formula  symmetry  functional  result
RbLi3Se2  C2/m  ML-r2SCAN shifted to the HSE06 gap  ideal PCE at 0.5 μm absorber thickness (direct transitions only) 0.4 %
AgIr5Au6  Immm  ML-r2SCAN  elastic constant C12 180 GPa